Machine-learning estimates for possibly hypothetical materials (not simulated directly).

Crystal  Symmetry  Case  Theory  Activation energy for migration [eV]
hexagonal CoB₂  #191  boron vacancy (V(B)) diffusion, path: the easiest  ML-r2SCAN on a learned potential's paths  0.89